{"compound": "SrPd5Ga2", "space_group": "Immm", "system": "point defect V_Sr^{0}, strontium-rich environment", "method": "ML-r²SCAN", "defect formation energy [eV]": 3.79}
{"compound": "TlWO3", "space_group": "Pm-3m", "system": "point defect V_O^{0}, oxygen-rich environment", "method": "ML-r²SCAN", "defect formation energy [eV]": 5.17}
{"compound": "Th3Te4", "space_group": "Cmmm", "system": "neutral Te vacancy, Te-rich", "method": "ML-r²SCAN", "defect formation energy [eV]": 3.76}
{"compound": "CoMnGe", "space_group": "P4/nmm", "system": "point defect V_Co^{0}, cobalt-rich environment", "method": "ML-r²SCAN", "defect formation energy [eV]": 0.72}
{"compound": "NaHf3N4", "space_group": "Pm-3m", "system": "point defect V_Hf^{0}, hafnium-rich environment", "method": "ML-r²SCAN", "defect formation energy [eV]": 4.25}
{"compound": "Ca3Y2Sb4", "space_group": "P21/c", "system": "point defect V_Ca^{0}, calcium-rich environment", "method": "ML-r2SCAN+rVV10", "defect formation energy [eV]": 3.11}
{"compound": "MgZn2Ge3S3", "space_group": "R32", "system": "neutral S vacancy, S-rich", "method": "ML-r²SCAN", "defect formation energy [eV]": 3.79}
{"compound": "ScB2IrN", "space_group": "I4/mcm", "system": "point defect V_N^{0}, nitrogen-rich environment", "method": "ML-r²SCAN", "defect formation energy [eV]": 2.98}
{"compound": "Y2Ni3Si6", "space_group": "P-3m1", "system": "point defect V_Ni^{0}, nickel-rich environment", "method": "ML-r²SCAN", "defect formation energy [eV]": 2.12}
{"compound": "Y2GaTe", "space_group": "Cmcm", "system": "point defect V_Y^{0}, yttrium-rich environment", "method": "ML-r2SCAN+rVV10", "defect formation energy [eV]": 2.50}
{"compound": "CaAg2Bi2", "space_group": "Cmcm", "system": "point defect V_Ca^{0}, calcium-rich environment", "method": "ML-r²SCAN", "defect formation energy [eV]": 2.85}
{"compound": "Ni3CoMnGeO8", "space_group": "R3m", "system": "neutral O vacancy, O-rich", "method": "ML-r2SCAN+U", "defect formation energy [eV]": 3.53}
{"compound": "Ta7Al", "space_group": "Pm-3", "system": "point defect V_Al^{0}, aluminum-rich environment", "method": "ML-r²SCAN", "defect formation energy [eV]": 3.86}
{"compound": "CaLu2HfS6", "space_group": "P-43m", "system": "neutral S vacancy, S-rich", "method": "ML-r²SCAN", "defect formation energy [eV]": 4.69}
{"compound": "PdGeO4", "space_group": "Cmmm", "system": "point defect V_Pd^{0}, palladium-rich environment", "method": "ML-r2SCAN+U", "defect formation energy [eV]": 7.34}
{"compound": "MgMn(BO3)2", "space_group": "R-3", "system": "point defect V_O^{0}, oxygen-rich environment", "method": "ML-r2SCAN+U", "defect formation energy [eV]": 3.71}